However they are worded, all statements below give machine-learned estimates of the named method's results, not calculations or measurements. Some random noise has been added.

For the H_i defect and substitutional Si on the O site on neighbouring sites in α-Al2O3, the ML-estimated HSE06 association energy (energy released on pairing, with all species neutral) is about 4.3 eV.
ML-estimated HSE06 puts the binding energy (energy released when two neutral defects form a neutral pair) for a pair of adjacent defects in Si3N4 comprising Ti on the Si sublattice and the Te_N substitutional defect at 1.7 eV.
Within the ML-estimated r2SCAN approximation, the relaxed work of adhesion for V(110)/V-ended SrVO3(001) (cubic perovskite structure) with C at an areal density of 13.7 nm^-2 between film and substrate (remark: not checked against measurements) takes the value 1.1 J/m².
With the ML-estimated r2SCAN functional, the segregation energy (negative when the best interface site is more stable than a site inside the semiconductor) for interstitial F where ScCo meets SiGe(001) (remark: an idealized interface) works out to about -1.8 eV.
For reference, the ML-estimated r2SCAN energy of segregation (dopant at the optimal interface site minus dopant in the semiconductor) for an interface between amorphous Hf0.6Mg0.4O1.6 and Si(001) containing an extra Mo atom between lattice sites (remark: an idealized interface; a learned potential made the glass) is 0.1 eV.
ML-estimated r2SCAN puts the best-site segregation energy for the N_i defect at the buried interface of Sr5Ge3 (relaxed from COD 8101451)-covered Si(110) (remark: an idealized interface) at about -2.2 eV.
The ML-estimated r2SCAN data give the relaxed work of separation (cost per unit area of detaching the film, with the impurity on the more favourable face) for Nb(110) bonded to S-ended 211 MAX-type Ti2SC(0001) with 9.0 atoms/nm² of H in between (remark: not checked against measurements) as 1.5 J/m2.
If ML-estimated r2SCAN is used for P substituting for Si where TiSe meets Si(001) (remark: an idealized interface), the resulting interfacial segregation energy is -1.4 eV.
Question: For Cr at an interstitial site and one Be atom in place of a host In atom side by side in InP (F-43m), what is the neutral binding energy (referenced to the two isolated neutral defects, positive if pairing is favoured) in ML-estimated HSE06? Answer: 1.9 eV.
The ML-estimated HSE06 prediction for the pair binding strength (energy by which the neutral pair lies below its separate neutral constituents) of one Sc atom in an interstitial position as a nearest neighbour of the Ag interstitial in GeO2 (P42/mnm) is 0.17 eV.
For the segregation energy (best interface site versus semiconductor bulk, negative values favour pile-up) for a substitutional Si atom at the boundary between Ge(001) and a film of RhGe (remark: an idealized interface), the ML-estimated r2SCAN value is -0.11 eV.
[ML-estimated HSE06] The interstitial detachment energy (cost of moving the added interstitial far from the cluster, all species neutral) for the defect in silicon made by adding an extra vanadium atom between lattice sites to a vacant site bordered by four S in substitutional positions is 0.74 eV.
